Compound & Space group & Theory & Young's modulus [GPa] \\
\hline
cobalt vanadium carbide CoV₂C₃ & No. 166 & ML-PBEsol & 431 \\
In3RhAu & Cmcm & ML-r2SCAN & 83 \\
zinc zirconium oxide ZnZrO₂ & No. 166 & ML-r2SCAN+rVV10 & 106 \\
ordered Mg₂Se₀.₅S₂.₅ & No. 47 & ML-r2SCAN+rVV10 & 107 \\
ZrSc intermetallic & No. 51 & ML-PBEsol & 99 \\
Mg₉Ti₆Al₁₂Ga₉W₂ & No. 164 & ML-r2SCAN & 156 \\
strontium titanium oxide Sr₄TiO₆ & No. 167 & ML-r2SCAN+U & 143 \\
Ca₅Ag₄Au intermetallic & No. 123 & ML-r2SCAN & 46 \\
ScPtSe & F-43m & ML-r2SCAN+rVV10 & 66 \\
CaRhIn11 & C2/m & ML-r2SCAN & 36 \\
RuRe2O6 & P42/mnm & ML-r2SCAN & 322 \\
PdZr₄Bi₈ intermetallic & No. 164 & ML-r2SCAN & 74 \\
Sr₃Co₉Si₂Ge₄ & No. 194 & ML-r2SCAN & 139 \\
Er₂Mg₆Sc₂MnRe & No. 44 & ML-r2SCAN & 82 \\
silver platinum telluride AgPtTe & No. 216 & ML-r2SCAN+rVV10 & 42 \\
Ca₄NdTlTeSe₅ & No. 166 & ML-r2SCAN+rVV10 & 72 \\
WOsNi & Pmma & ML-r2SCAN+rVV10 & 382 \\
barium bismuth selenide Ba₈Bi₅Se & No. 82 & ML-r2SCAN+rVV10 & 37 \\
Zr₃NbZn₂InC₂ & No. 8 & ML-r2SCAN & 198 \\
Ag5Au3 & Pmmn & ML-r2SCAN & 78 \\
Ca₂MnPO₆ & No. 2 & ML-r2SCAN+U & 165 \\
tantalum tungsten germanide Ta₅W₁₇Ge₂ & No. 99 & ML-r2SCAN & 330 \\
ordered CaCd₀.₅Zn₀.₅ & No. 123 & ML-r2SCAN & 54 \\
MnNi₄In intermetallic & No. 216 & ML-r2SCAN & 184 \\
Pt₃Hg₂Ga intermetallic & No. 191 & ML-r2SCAN & 122 \\
indium cadmium oxide InCdO₂ & No. 123 & ML-r2SCAN & 122 \\
indium arsenide In₃As₂ & No. 166 & ML-r2SCAN+rVV10 & 69 \\
Cu13Ta3Nb9O36 & P1 & ML-r2SCAN & 83 \\
Mn2AgPSe2S & R-3m & ML-r2SCAN & 53 \\
Ba2InSnBr6 & I4/mmm & ML-r2SCAN+U & 20 \\
Sr6InGa & I4/mmm & ML-r2SCAN & 29 \\
Sr₂SiO₄ & No. 11 & ML-r2SCAN & 70 \\